Surrogate-model predictions

surrogate r²SCAN+rVV10 gives the NdPdBi(110) (F-43m)/BaF2(110) (Fm-3m) interface a work of separation of 0.7 J/m^2.
surrogate r²SCAN+rVV10 predicts that the HoHg(110) (Pm-3m)/CdUO4(010) (Cmmm) interface (remark: this method failed a lab check: work of separation) has a work of separation of 2.69 J/m^2.
surrogate r²SCAN+rVV10 gives I-42m Ag2ZnSnS4(001) on Fm-3m KF(100) a work of separation of 0.44 J/m^2.
surrogate r²SCAN+rVV10 gives the NbAu2(11-20) (P6/mmm)/Sc5Ge3(0001) (P6_3/mcm) interface a work of separation of 3.03 J/m^2.
surrogate r²SCAN+rVV10 predicts that I-4 Ni3P(101) on P-3c1 Mg4Nb2O9(0001) (remark: this method failed a lab check: work of separation) has a work of separation of 1.12 J/m^2.
surrogate r²SCAN+rVV10 gives the ZrW2(100) (Fd-3m)/BeTe(100) (F-43m) interface (remark: this method failed a lab check: work of separation) a work of separation of 3.04 J/m^2.
surrogate r²SCAN+rVV10 predicts that the BeO(0001)B (P6_3mc)/PbO(100) (Pbcm) interface has a work of separation of 0.9 J/m^2.
surrogate r²SCAN+rVV10 gives Pt(111)/RhSi(110) (remark: this method has passed no lab check, and failed one on pairs that react) a work of separation of 3.86 J/m^2.
surrogate r²SCAN+rVV10 gives I4/mmm TiGa3(001) on P4/mmm MnIr(101) a work of separation of 3.86 J/m^2.
surrogate r²SCAN+rVV10 gives the MgTiO3(0001) (R-3)/HfO2(110) (Fm-3m) interface a work of separation of 1.55 J/m^2.
surrogate r²SCAN+rVV10 gives the Cr3C2(001) (Pnma)/GdScO3(100) (Pnma) interface (remark: this method failed a lab check: work of separation) a work of separation of 2.28 J/m^2.
surrogate r²SCAN+rVV10 gives the TaN(100) (Fm-3m)/YAg(111) (Pm-3m) interface a work of separation of 1.91 J/m^2.